Machine-learning estimates for real and hypothetical materials (not first-principles results):

Compound & Space group & Case & Method & Remark & Change of net moment [μB] \\
\hline
CsHgInF6 & Imma, No. 74 & neutral fluorine vacancy defect, fluorine chemical potential at its upper limit & ML-DFT-r2SCAN & - & 0.98 \\
Pd5Ga3 & Pbam, No. 55 & neutral gallium vacancy defect, gallium chemical potential at its upper limit & ML-DFT-r2SCAN & - & 0.00 \\
MgSO3 & Pnma & neutral S vacancy, S-rich & ML-DFT-r2SCAN & - & -0.03 \\
Ca2MgSO6 & Fm-3m & neutral Mg vacancy, Mg-rich & ML-DFT-r2SCAN & - & 1.37 \\
K2Bi4O7 & P-1, No. 2 & neutral oxygen vacancy defect, oxygen chemical potential at its upper limit & ML-DFT-r2SCAN & - & 0.00 \\
Mg3Ta2O8 & C2/c, No. 15 & neutral oxygen vacancy defect, oxygen chemical potential at its upper limit & ML-DFT-r2SCAN & - & 0.00 \\
CaMg5O6 & C2/m, No. 12 & neutral calcium vacancy defect, calcium chemical potential at its upper limit & ML-DFT-r2SCAN & - & 1.67 \\
YPtAs2 & Immm, No. 71 & neutral arsenic vacancy defect, arsenic chemical potential at its upper limit & ML-DFT-r2SCAN & - & 0.00 \\
FeVO4 & Cmcm & neutral O vacancy, O-rich & ML-r2SCAN+U & - & 1.21 \\
CaRh & Cmcm, No. 63 & neutral calcium vacancy defect, calcium chemical potential at its upper limit & ML-DFT-r2SCAN & - & 0.00 \\
Rb2Ba2SbP & Cmm2, No. 35 & neutral phosphorus vacancy defect, phosphorus chemical potential at its upper limit & ML-DFT-r2SCAN & - & 0.87 \\
CaNi4Ge2 & I4/mcm, No. 140 & neutral nickel vacancy defect, nickel chemical potential at its upper limit & ML-DFT-r2SCAN & - & -0.01 \\
Sr4Nb2O9 & P-3c1, No. 165 & neutral niobium vacancy defect, niobium chemical potential at its upper limit & ML-DFT-r2SCAN & - & 1.02 \\
BaPt2Si & Pnma, No. 62 & neutral silicon vacancy defect, silicon chemical potential at its upper limit & ML-DFT-r2SCAN & - & 0.01 \\
BaGe8O14 & Pbam, No. 55 & neutral oxygen vacancy defect, oxygen chemical potential at its upper limit & ML-DFT-r2SCAN & - & 0.00 \\
Pt3Ni & Pnma, No. 62 & neutral nickel vacancy defect, nickel chemical potential at its upper limit & ML-DFT-r2SCAN & - & -1.76 \\
Ga2S3 & Iba2, No. 45 & neutral gallium vacancy defect, gallium chemical potential at its upper limit & ML-r2SCAN+U & - & 0.98 \\
Sc2AuS & P3m1, No. 156 & neutral gold vacancy defect, gold chemical potential at its upper limit & ML-DFT-r2SCAN & - & 0.00 \\
La2UN4 & Pbam & neutral La vacancy, La-rich & ML-DFT-r2SCAN & - & 1.16 \\
TbCo5Si4Au4 & P-3m1, No. 164 & neutral cobalt vacancy defect, cobalt chemical potential at its upper limit & ML-DFT-r2SCAN & 4f moments left out & 0.30 \\
CaHfO3 & P4_122, No. 91 & neutral oxygen vacancy defect, oxygen chemical potential at its upper limit & ML-r2SCAN+U & - & 0.00 \\
Ta2CAs & P63/mmc & neutral As vacancy, As-rich & ML-DFT-r2SCAN & - & 0.00 \\
ZrMn6Al6 & P6/mmm & neutral Zr vacancy, Zr-rich & ML-DFT-r2SCAN & - & 0.46 \\
LiCa3OsO6 & R-3c, No. 167 & neutral calcium vacancy defect, calcium chemical potential at its upper limit & ML-DFT-r2SCAN & - & 0.01 \\